Surrogate-model predictions

Compound; Functional; Remark; Work of separation [J/m²]
P63/mmc VP(10-10) on R3m InGaZnO4(11-20); ML-estimated r2SCAN+rVV10; this method failed a lab check: work of separation; 1.3
hexagonal carbon (0001) on tetraindium triselenide (010); ML-estimated r2SCAN+rVV10; this method failed a lab check: work of separation; 0.2
Fm-3m PrH2(110) on Im-3m K(110); ML-estimated r2SCAN+rVV10; -; 0.5
PdCu3 (100) on titanium (0001); ML-estimated r2SCAN+rVV10; -; 4.7
P-3m1 MgAl2C2(0001) on P63/mmc InGaO3(10-10); ML-estimated r2SCAN+rVV10; -; 2.1
dinickel silicide (001) on ZnO2H2 (001); ML-estimated r2SCAN+rVV10; this method failed a lab check: work of separation; 1.5
molybdenum phosphide (0001) on ZnPdF6 (0001); ML-estimated r2SCAN+rVV10; this method failed a lab check: work of separation; 4.9
FeAl3Si2 (110) on copper dialuminide (110); ML-estimated r2SCAN+rVV10; -; 2.6
Pm-3m Ca3SnO(100) on Fm-3m LaP(100); ML-estimated r2SCAN+rVV10; -; 0.9
silver sulfate (001) on barium orthovanadate (0001); ML-estimated r2SCAN+rVV10; -; 0.6
silver metagermanate (011) on cadmium telluride (110); ML-estimated r2SCAN+rVV10; -; 1.1
Pcca BiGaO3(001) on P21/c Bi2O3(010); ML-estimated r2SCAN+rVV10; -; 0.5